Estimates for ideal, clean interfaces

ML-estimated r²SCAN+rVV10 predicts that Zr₅Te₄(110) on a KNbO₃(010) substrate (remark: this method failed a lab check: work of separation) has an interfacial work of separation of 0.97 J m⁻². ML-estimated r²SCAN+rVV10 gives cubic La(100) on a hexagonal ZnS(10-10) substrate (remark: this method failed a lab check: work of separation) an interfacial work of separation of 2.02 J m⁻².